Machine-learning estimates, not calculations

Task: estimate the ML-estimated r2SCAN+rVV10 result for Cu3TaSe4 (100) covered by YMg (100) (remark: this method failed a lab check: work of separation).
Answer: ideal work of separation (W_sep) 2.06 J/m²

Q: What does ML-estimated r2SCAN+rVV10 give for BaMg2As2 (0001) covered by AlSb (111)B?
A: The ideal work of separation (W_sep) is 1.05 J/m².

Task: estimate the ML-estimated r2SCAN+rVV10 result for BaCl2 (001) covered by La2BiO2 (101) (remark: this method failed a lab check: work of separation).
Answer: ideal work of separation (W_sep) 0.63 J/m²

Q: What does ML-estimated r2SCAN+rVV10 give for RbHoSe2 (10-14) covered by Ho (0001) (remark: this method failed a lab check: work of separation)?
A: The ideal work of separation (W_sep) is 1.22 J/m².

Task: estimate the ML-estimated r2SCAN+rVV10 result for Pnma NiSi(111) on Fm-3m VH2(110).
Answer: ideal work of separation (W_sep) 2.89 J/m²

Q: What does ML-estimated r2SCAN+rVV10 give for MgB4 (100) covered by Ca (110) (remark: this method failed a lab check: work of separation)?
A: The ideal work of separation (W_sep) is 1.95 J/m².

Q: What does ML-estimated r2SCAN+rVV10 give for NbGa3 (101) covered by PtSn2 (111)?
A: The ideal work of separation (W_sep) is 1.91 J/m².

Q: What does ML-estimated r2SCAN+rVV10 give for tetragonal HfO2 (001) covered by CaSb2O6 (10-12)?
A: The ideal work of separation (W_sep) is 1.63 J/m².

Task: estimate the ML-estimated r2SCAN+rVV10 result for β-W (111) covered by TaSb2 (10-1).
Answer: ideal work of separation (W_sep) 3.05 J/m²

Q: What does ML-estimated r2SCAN+rVV10 give for ZrSi2 (001) covered by HoTl (100)?
A: The ideal work of separation (W_sep) is 2.82 J/m².

Q: What does ML-estimated r2SCAN+rVV10 give for Pd(111) on GaN(10−10) (wurtzite structure) (remark: this method failed its lab check)?
A: The separation work is 2.37 J/m².

Task: estimate the ML-estimated r2SCAN+rVV10 result for the TaSi2 (10−11) (C40 structure)/Pt (001) interface (remark: this method has passed no lab check, and failed one on pairs that react).
Answer: separation work 4.93 J/m²

Task: estimate the ML-estimated r2SCAN+rVV10 result for Pnma IrSi(011) on P63/m Ti3Se4(11-20).
Answer: ideal work of separation (W_sep) 1.01 J/m²

Task: estimate the ML-estimated r2SCAN+rVV10 result for TaB (010) covered by TaC (100).
Answer: ideal work of separation (W_sep) 6.15 J/m²

Q: What does ML-estimated r2SCAN+rVV10 give for I4/mcm Ir3Si(001) on Fm-3m ZrC(100)?
A: The ideal work of separation (W_sep) is 3.69 J/m².

Q: What does ML-estimated r2SCAN+rVV10 give for YPO4 (110) covered by δ-NbN (100) (remark: this method failed a lab check: work of separation)?
A: The ideal work of separation (W_sep) is 0.92 J/m².

Task: estimate the ML-estimated r2SCAN+rVV10 result for Pnma Pt2Ge3(100) on Pm-3m MgAu(110).
Answer: ideal work of separation (W_sep) 2.1 J/m²

Q: What does ML-estimated r2SCAN+rVV10 give for Fe3Si (110) covered by CrSb (10-10)?
A: The ideal work of separation (W_sep) is 2.84 J/m².

Task: estimate the ML-estimated r2SCAN+rVV10 result for Pm-3m BaMoO3(100) on Imma Zn2SnO4(100) [spinel (110)] (remark: this method failed a lab check: work of separation).
Answer: ideal work of separation (W_sep) 1.81 J/m²

Q: What does ML-estimated r2SCAN+rVV10 give for P63/mcm Zr5Ge3(10-10) on Pm-3m YPd3(100)?
A: The ideal work of separation (W_sep) is 3.99 J/m².

Task: estimate the ML-estimated r2SCAN+rVV10 result for ZrRh3 (100) covered by Ti3B4 (001).
Answer: ideal work of separation (W_sep) 5.1 J/m²

Task: estimate the ML-estimated r2SCAN+rVV10 result for FeS2 (100) covered by La3TaO7 (100).
Answer: ideal work of separation (W_sep) 0.71 J/m²

Q: What does ML-estimated r2SCAN+rVV10 give for Pt2Si3 (0001) covered by Nb3S4 (10-10)?
A: The ideal work of separation (W_sep) is 1.81 J/m².

Q: What does ML-estimated r2SCAN+rVV10 give for AlF3 (01-12) covered by Nb2Se3 (10-1) (remark: this method failed a lab check: work of separation)?
A: The ideal work of separation (W_sep) is 0.25 J/m².